Estimated by a model fitted to DFT

formula, functional, remark, work of separation [J/m²]
R-3m Sb(0001) on F-43m AlSb(111)B, surrogate r²SCAN+rVV10, this method failed a lab check: work of separation, 0.45
cubic BaZrO3 (110) on cubic ZnRh2O4 (110), surrogate r²SCAN+rVV10, -, 2.99
Fm-3m K2Pt(110) on Pm-3m BaSnO3(110), surrogate r²SCAN+rVV10, -, 1.31
tetragonal V3S (110) on cubic ScPdSb (110), surrogate r²SCAN+rVV10, this method failed a lab check: work of separation, 2.17